{"compound": "film of MgO(100) on PaAs2(001)", "method": "ML-r2SCAN+rVV10", "remark": "this method failed a lab check", "interfacial work of separation [J/m²]": 0.47}
{"compound": "Fm-3m Al(100) on Fm-3m NbTe(100)", "method": "ML-r2SCAN+rVV10", "remark": "this method failed a lab check", "interfacial work of separation [J/m²]": 1.12}
{"compound": "film of ScAlN2(110) [wurtzite (10-10)] on FeSi(110), coincidence cell 3", "method": "ML-r2SCAN+rVV10", "remark": "this method failed a lab check", "interfacial work of separation [J/m²]": 2.41}
{"compound": "film of ZrTe2(0001) on HgF2(110)", "method": "ML-r2SCAN+rVV10", "remark": "this method failed a lab check", "interfacial work of separation [J/m²]": 0.50}
{"compound": "film of Ta(110) on PtSi(011)", "method": "ML-r2SCAN+rVV10", "remark": "this method failed a lab check", "interfacial work of separation [J/m²]": 3.84}
{"compound": "film of CsHgF3(110) on GaSb(110)", "method": "ML-r2SCAN+rVV10", "remark": "this method failed a lab check", "interfacial work of separation [J/m²]": 1.32}
{"compound": "P42/mnm Ti2N(210) on I222 Ag2BaSnS4(001)", "method": "ML-r2SCAN+rVV10", "remark": "this method failed a lab check", "interfacial work of separation [J/m²]": 2.59}
{"compound": "film of KGa3(112) on TiO2(101) (P42/mnm)", "method": "ML-r2SCAN+rVV10", "remark": "this method failed a lab check", "interfacial work of separation [J/m²]": 0.90}
{"compound": "film of RbF(100) on cubic GeTe(111)", "method": "ML-r2SCAN+rVV10", "remark": "this method failed a lab check", "interfacial work of separation [J/m²]": 0.22}
{"compound": "film of ZrSi(001) on HfW2(100)", "method": "ML-r2SCAN+rVV10", "remark": "this method failed a lab check", "interfacial work of separation [J/m²]": 4.46}
{"compound": "film of Ba2NF(10-14) on SrO(100)", "method": "ML-r2SCAN+rVV10", "remark": "this method failed a lab check", "interfacial work of separation [J/m²]": 0.63}
{"compound": "film of YSi(010) on AlN(10-10)", "method": "ML-r2SCAN+rVV10", "remark": "this method failed a lab check", "interfacial work of separation [J/m²]": 1.76}
{"compound": "film of Ir3Si4(100) on ErNiSb(110)", "method": "ML-r2SCAN+rVV10", "remark": "this method failed a lab check", "interfacial work of separation [J/m²]": 2.66}
{"compound": "F-43m BeSe(100) on Pm-3m CsPbF3(100)", "method": "ML-r2SCAN+rVV10", "remark": "this method failed a lab check", "interfacial work of separation [J/m²]": 1.10}
{"compound": "film of CoSn2(110) on SrHCl(001), coincidence cell 2", "method": "ML-r2SCAN+rVV10", "remark": "this method failed a lab check", "interfacial work of separation [J/m²]": 0.28}
{"compound": "film of MoP(10-11) on bcc W(110)", "method": "ML-r2SCAN+rVV10", "remark": "this method failed a lab check", "interfacial work of separation [J/m²]": 5.05}